66.7Ta<sub>2</sub>O<sub>5</sub>–23.3SiO<sub>2</sub>–10TiO<sub>2</sub> glass (mol%) by ML-HSE06 hybrid DFT (remark: a learned potential made the glass) => estimated energy gap including band tails 4.6 eV
72.6SiO<sub>2</sub>–15.9Al<sub>2</sub>O<sub>3</sub>–11.5La<sub>2</sub>O<sub>3</sub> glass (mol%) by ML-HSE06 hybrid DFT (remark: a learned potential made the glass) => estimated energy gap including band tails 5.7 eV
amorphous Zn11Sb4Te57As28 by ML-r²SCAN+D3 (remark: a learned potential made the glass) => estimated gap without tail states 1.0 eV
amorphous Sb62Sr38 oxide by ML-HSE06 hybrid DFT (remark: a learned potential made the glass) => estimated energy gap including band tails 3.9 eV